Output of a DFT surrogate for known or invented materials

* Mn2Ir3In2 (space group I4/mmm): ML-r²SCAN atomization energy per atom 4.9 eV per atom
* PdTiO2S2 (space group P21): ML-r2SCAN+rVV10 D_calc 4.6 g/cm^3